Estimates from a network trained on simulations

- Fe2(HVO3)3 (No. 176), single H ↔ O site swap, charge: 0: ML-r2SCAN+U close anti-site pair energy 2.37 eV
- TaPt4 (I4/m), Ta and Pt on each other's sites, charge: 0: ML-r2SCAN meta-GGA close anti-site pair energy 1.66 eV
- SrCuGe (No. 194), single Cu ↔ Ge site swap, charge: 0: ML-r2SCAN meta-GGA close anti-site pair energy 0.65 eV
- ScIrSe3 (Pnma), Sc and Se on each other's sites, charge: 0: ML-r2SCAN meta-GGA close anti-site pair energy 5.19 eV